Output of a DFT surrogate for known or invented materials.

AlRu₂Ge₂ (Cmmm) by ML-DFT (r2SCAN) -> magnetization 0.036 T
FeBe₂Y₂Ge₂O₁₀ (P2₁/c) by ML-hybrid DFT (HSE06) -> magnetization 0.091 T
TmMnGdSrO₆ (P2₁) by ML-r²SCAN+U (remark: 4f moments left out) -> magnetization 0.203 T
FeNiY₂O₅ (Pmn2₁) by ML-r²SCAN+U -> magnetization 0.002 T